# Estimates from a network trained on simulations for real and hypothetical materials

CaNa2O4 (#82), H_i center / ML-hybrid DFT (HSE06) (remark: further charges may be stable) / (1+/0) level relative to the valence band maximum: 0.9 eV
AgBS2 (#161), V_B center / ML-r2SCAN+rVV10 with HSE06 band edges (remark: further charges may be stable) / (1+/0) level relative to the valence band maximum: 0.5 eV
LaAmO3 (Pnma), interstitial Am / ML-r2SCAN with HSE06 band edges (remark: further charges may be stable) / (1+/0) level relative to the valence band maximum: 2.2 eV
BeZnSi2N4 (#82), Al_Zn center / ML-r2SCAN with HSE06 band edges (remark: further charges may be stable) / (1+/0) level relative to the valence band maximum: 4.7 eV
In2AgAsS2 (#119), Co_Ag center / ML-r2SCAN+rVV10 with HSE06 band edges (remark: further charges may be stable) / (1+/0) level relative to the valence band maximum: 0.6 eV
AuK5As2 (#194), K_i center / ML-hybrid DFT (HSE06) (remark: further charges may be stable) / (1+/0) level relative to the valence band maximum: 1.0 eV
Ni2CaS4 (#11), V_S center / ML-hybrid DFT (HSE06) (remark: further charges may be stable) / (1+/0) level relative to the valence band maximum: 0.4 eV
RbGeIO6 (#149), Cl_O center / ML-r2SCAN with HSE06 band edges (remark: further charges may be stable) / (1+/0) level relative to the valence band maximum: 3.1 eV